{"formula": "CuFeZn4Ti11O32", "sg": "C2/m", "case": "300 K", "xc": "ML-r2SCAN+U", "phonon thermal diffusivity D_ph [mm²/s]": 1.2}
{"formula": "ZrNa2F4", "sg": "P21/c", "case": "300 K", "xc": "ML-DFT (r2SCAN)", "phonon thermal diffusivity D_ph [mm²/s]": 0.7}
{"formula": "In3Cd4Mn2Sb9Se24", "sg": "R3c", "case": "300 K", "xc": "ML-DFT (r2SCAN)", "phonon thermal diffusivity D_ph [mm²/s]": 0.5}
{"formula": "MgSO4 (anhydrous magnesium sulfate)", "sg": "P21/c", "case": "300 K", "xc": "ML-DFT (r2SCAN)", "phonon thermal diffusivity D_ph [mm²/s]": 2.1}
{"formula": "Mo2Ba3N6", "sg": "Imm2", "case": "300 K", "xc": "ML-DFT (r2SCAN)", "phonon thermal diffusivity D_ph [mm²/s]": 2.4}
{"formula": "CaBiS5P", "sg": "P-1", "case": "300 K", "xc": "ML-DFT (r2SCAN)", "phonon thermal diffusivity D_ph [mm²/s]": 0.6}
{"formula": "CuHg2F6", "sg": "P-1", "case": "300 K", "xc": "ML-DFT (r2SCAN)", "phonon thermal diffusivity D_ph [mm²/s]": 0.6}
{"formula": "AlCa3P3", "sg": "P-1", "case": "300 K", "xc": "ML-r2SCAN+rVV10", "phonon thermal diffusivity D_ph [mm²/s]": 1.6}
{"formula": "SrTa4O9", "sg": "P4/n", "case": "at 300 K", "xc": "ML-r2SCAN+U", "phonon thermal diffusivity D_ph [mm²/s]": 2.0}
{"formula": "WMgBiNaO6", "sg": "P21", "case": "300 K", "xc": "ML-DFT (r2SCAN)", "phonon thermal diffusivity D_ph [mm²/s]": 0.8}
{"formula": "BaNiRhO6", "sg": "P-3m1", "case": "at 300 K", "xc": "ML-r2SCAN+U", "phonon thermal diffusivity D_ph [mm²/s]": 3.1}
{"formula": "Cu3C3Se", "sg": "Pm", "case": "300 K", "xc": "ML-DFT (r2SCAN)", "phonon thermal diffusivity D_ph [mm²/s]": 1.3}
{"formula": "TaY2NaO6", "sg": "P21/c", "case": "300 K", "xc": "ML-DFT (r2SCAN)", "phonon thermal diffusivity D_ph [mm²/s]": 1.0}
{"formula": "CsYTe2", "sg": "R-3m", "case": "at 300 K", "xc": "ML-r2SCAN+rVV10", "phonon thermal diffusivity D_ph [mm²/s]": 2.3}
{"formula": "Sr5OSe4", "sg": "Immm", "case": "300 K", "xc": "ML-r2SCAN+rVV10", "phonon thermal diffusivity D_ph [mm²/s]": 3.0}
{"formula": "AgLaSrTe2Se", "sg": "Cmcm", "case": "300 K", "xc": "ML-r2SCAN+rVV10", "phonon thermal diffusivity D_ph [mm²/s]": 1.0}
{"formula": "AuBiO3", "sg": "Pnma", "case": "300 K", "xc": "ML-DFT (r2SCAN)", "phonon thermal diffusivity D_ph [mm²/s]": 0.9}
{"formula": "Hf3Rb2OF12", "sg": "R-3m", "case": "300 K", "xc": "ML-DFT (r2SCAN)", "phonon thermal diffusivity D_ph [mm²/s]": 0.6}
{"formula": "Co5LiS8", "sg": "F-43m", "case": "300 K", "xc": "ML-DFT (r2SCAN)", "phonon thermal diffusivity D_ph [mm²/s]": 8}
{"formula": "LiHoS2", "sg": "R-3m", "case": "at 300 K", "xc": "ML-DFT (r2SCAN)", "phonon thermal diffusivity D_ph [mm²/s]": 1.5}
{"formula": "TiNF", "sg": "Pmmn", "case": "at 300 K", "xc": "ML-r2SCAN+rVV10", "phonon thermal diffusivity D_ph [mm²/s]": 4}
{"formula": "In2NaF7", "sg": "Cmmm", "case": "300 K", "xc": "ML-DFT (r2SCAN)", "phonon thermal diffusivity D_ph [mm²/s]": 0.9}
{"formula": "ZnV2F12", "sg": "P-1", "case": "300 K", "xc": "ML-r2SCAN+rVV10", "phonon thermal diffusivity D_ph [mm²/s]": 0.5}
{"formula": "Cd7Cl2F12", "sg": "P-6", "case": "at 300 K", "xc": "ML-DFT (r2SCAN)", "phonon thermal diffusivity D_ph [mm²/s]": 0.6}
{"formula": "Hg5H5Cl3F2", "sg": "P4/nmm", "case": "300 K", "xc": "ML-r2SCAN+rVV10", "phonon thermal diffusivity D_ph [mm²/s]": 0.5}
{"formula": "Fe2GeTe", "sg": "I-42d", "case": "300 K", "xc": "ML-r2SCAN+rVV10", "phonon thermal diffusivity D_ph [mm²/s]": 3.3}
{"formula": "SnPdCl6", "sg": "R-3", "case": "300 K", "xc": "ML-DFT (r2SCAN)", "phonon thermal diffusivity D_ph [mm²/s]": 1.2}
{"formula": "Au2PdBiScRb2", "sg": "C2", "case": "300 K", "xc": "ML-r2SCAN+rVV10", "phonon thermal diffusivity D_ph [mm²/s]": 0.5}
{"formula": "Gd2SmO4Br", "sg": "P4/mmm", "case": "300 K", "xc": "ML-DFT (r2SCAN)", "phonon thermal diffusivity D_ph [mm²/s]": 3.1}
{"formula": "Y2Sm14Se7O17", "sg": "P1", "case": "300 K", "xc": "ML-DFT (r2SCAN)", "phonon thermal diffusivity D_ph [mm²/s]": 1.8}
{"formula": "CrCaRaF7", "sg": "P2/c", "case": "300 K", "xc": "ML-r2SCAN+U", "phonon thermal diffusivity D_ph [mm²/s]": 0.5}
{"formula": "AuLiBa4O6", "sg": "Cmcm", "case": "300 K", "xc": "ML-DFT (r2SCAN)", "phonon thermal diffusivity D_ph [mm²/s]": 1.3}